Machine-learning estimates, not calculations

surrogate r²SCAN+rVV10 predicts that cubic Si (100) with a tetragonal YSi2 (001) overlayer (remark: this method failed a lab check: work of separation) has a work per unit area to separate the interface into two free surfaces of 2.99 J/m^2.
surrogate r²SCAN+rVV10 predicts that rhombohedral AlF3 (01-12) with a trigonal BaSb2O6 (10-12) overlayer has a work per unit area to separate the interface into two free surfaces of 1.07 J/m^2.
surrogate r²SCAN+rVV10 predicts that I4/mmm In(110) on P63/mmc Zr3Al3C5(0001) has a work per unit area to separate the interface into two free surfaces of 1.67 J/m^2.
surrogate r²SCAN+rVV10 gives cubic CoSi (110) with a cubic Rh2P (110) overlayer a work per unit area to separate the interface into two free surfaces of 2.95 J/m^2.